crystal  space group  case  theory  remark  result
Ca1 Mg2 O27 W9  #62  -  ML-DFT (r2SCAN)  -  ħω_p 2.47 eV
Cu1 Mn1 O4 V1  #63  -  ML-r²SCAN+U  without LO-TO splitting  highest-frequency Γ mode without LO–TO splitting 841 1/cm
LaPt3Si  C2221  -  ML-DFT (r2SCAN)  -  bulk elastic modulus 157 GPa
Sc₃Au/Al₂O₃ interface, interfacial oxygen 7 nm⁻²  -  -  ML-DFT (r2SCAN)  a learned potential made the glass  unrelaxed work of separation 3.02 J/m²
cubic PtP₂ (110)/orthorhombic FeP₂ (010) junction  -  -  ML-r²SCAN+rVV10 with HSE06 band edges  -  VBM of the film relative to the substrate 0.34 eV
Ba4Mg19Zn2In4  Pmma  -  ML-DFT (r2SCAN)  -  shear modulus G 23.0 GPa
Ge1 Ni2 O7 P1 Tl1  #147  -  ML-r²SCAN+U+rVV10  -  estimated band gap 3.62 eV
Ba1 H1 Hg1 Sb1  #129  -  ML-DFT (r2SCAN)  -  ion-clamped dielectric constant (r²SCAN) 13.3
amorphous Hf41Zr37Fe22 oxynitride with 8% N  -  -  ML-r²SCAN with HSE06's shift  a learned potential made the glass; this method failed a lab check  estimated band gap energy by the Tauc method 3.92 eV
(110) Al1 Dy1 Ga2 O6 surface  #36  -  ML-DFT (r2SCAN)  4f levels left out  VBM depth below vacuum 6.73 eV
Fm-3m PbTe(111) on I41/a CaZnF4(001)  -  -  ML-r²SCAN+rVV10 with HSE06 band edges  -  VBM of the film relative to the substrate 5.95 eV
Br6 Mn1 Pu1 Tl1  #163  -  ML-r²SCAN+U+rVV10  -  estimated band gap 1.63 eV
Zr5Si3 on InAs(001)  -  -  ML-DFT (r2SCAN)  -  interfacial energy σ -0.10 J/m²
Cd1 Cu2 S4 Si1  #7  -  ML-hybrid DFT (HSE06)  -  estimated band gap 2.54 eV
Y2ZnTe2Se2  P2/m  -  ML-r²SCAN+rVV10  -  effective mass (holes) 0.52 m₀
Ba3Nb2O2(PO4)4  P-1  C on O's site, in the growth that favours it most  ML-r²SCAN with HSE06 band edges  further charges may be stable  defect formation energy with EF halfway between the VBM and CBM 3.08 eV
Al (001)/BaF₂ (111) (fluorite type) stack  -  -  ML-r²SCAN+rVV10 with HSE06 band edges  -  Schottky barrier to the conduction band 2.54 eV
Al1 Cr1 F6  #2  -  ML-r²SCAN+U  -  electron effective mass m* 5.5 m₀
(102) Hf1 Ir2 Zn1 surface  #123  -  ML-RPBE  -  RPBE ΔE_ads(*H) -0.69 eV
amorphous Ge64Ti27S9 oxide  -  -  ML-r²SCAN with HSE06's shift  a learned potential made the glass; this method failed a lab check  estimated band gap energy by the Tauc method 4.73 eV
Mn15 O16 Ru1  #8  -  ML-DFT (r2SCAN)  -  formation energy per atom -1.82 eV atom⁻¹
Na3 Ni2 O6 Ta1  #12  -  ML-r²SCAN+U  -  formation energy per atom -2.14 eV atom⁻¹
InBN2  I-42d  P on B's site  ML-r²SCAN with HSE06 band edges  further charges may be stable  ε(0/1-) − Ev 2.91 eV
Cs1 F2 K1 O6 W2  #2  -  ML-DFT (r2SCAN)  -  effective mass (holes) 8.5 m₀
P1 Ra4 Si1  #123  -  ML-DFT (r2SCAN)  -  ħω_p 1.84 eV
O3 Sn1 Zn1  #148  substitutional bromine impurity at the oxygen site  ML-hybrid DFT (HSE06)  further charges may be stable  ε(1+/0) − Ev 3.35 eV
tetragonal SrAu₂O₄ (110)/rhombohedral Ga₂O₃ (0001) junction  -  -  ML-r²SCAN+rVV10 with HSE06 band edges  -  VBM of the film relative to the substrate 0.85 eV
(111) Fe5 Ga2 Ni1 surface  #10  -  ML-DFT (r2SCAN)  -  electron work function 4.48 eV
a-SiO₂/a-HfO₂ interface with C–Nb oxide interlayer (cation ratio 75:25)  -  -  ML-DFT (r2SCAN)  a learned potential made the glass; this method failed a lab check; the HfO2 is largely crystalline  Vth shift -0.431 V
P4/mmm K2PtCl4(201) on C2/m PaOBr3(001)  -  -  ML-r²SCAN+rVV10  this method failed a lab check  ideal work of separation 0.22 J/m²
1L MoSi₂N₄ supported on Ni (111)  -  -  ML-r²SCAN+rVV10 with HSE06 band edges  this method failed a lab check  Schottky barrier to the conduction band 0.23 eV
Hf2Cu on O-terminated diamond(001)  -  -  ML-DFT (r2SCAN)  -  interfacial energy σ -5.74 J/m²